F solute in Cu at 450 K; ML-DFT-r2SCAN; grain boundary segregation free energy -1.0 eV
Pd2B2O5 (space group Pmma); ML-DFT-r2SCAN; Tr(κL)/3 of the isotopically pure material at room temperature (BTE, r2SCAN functional) 28 W/(m·K)